Output of a DFT surrogate (not simulated directly).

A (201) slab of HfNb2Mo8 (space group #12) was studied in ML-r2SCAN meta-GGA, where its vacuum work function equals 3.9 eV. C9H9FN2O (space group #2) was studied in ML-r2SCAN+rVV10, where its effective mass (holes) equals 8 m_e. Be_i migration in Zr3Be2B4 (space group #12) (path: the easiest) was studied in ML-r2SCAN on a learned potential's paths, where its migration barrier equals 0.8 eV. LuNi2Si3 (space group #5) was studied in ML-r2SCAN meta-GGA, where its electron-phonon resistivity at 300 K equals 34 uOhm cm. Within ML-HSE06 hybrid DFT, Mg2SnS4 (space group #227) is found to have an estimated Eg of 1.7 eV. BaNiO3(10-10) on a BaO(100) substrate was studied in ML-r2SCAN+rVV10 with HSE06 band edges, where its valence band offset ΔEv (positive if lower in BaO) equals -1.6 eV. Within ML-r2SCAN meta-GGA, Er2Mg2Rh (space group #164) is found to have a bare plasma frequency ωpl of 4.2 eV. MgNiZn4 (space group #187) was studied in ML-r2SCAN meta-GGA, where its Drude plasma frequency calculated with r2SCAN equals 5.8 eV.